* CuMg$_{2}$Sc$_{2}$ (C2, No. 5): ML-r²SCAN ω$_{p}$ 2.81 eV
* HgSe (P2$_{1}$/m, No. 11): ML-r2SCAN and r2SCAN+rVV10 static dielectric constant κ 23.7
* Cd$_{4}$TeSe$_{3}$ (C2, No. 5): ML-r2SCAN+rVV10 predicted band gap 0.99 eV
* amorphous Ge39As16S45: an ML model of a learned potential mass density 3.60 g/cm³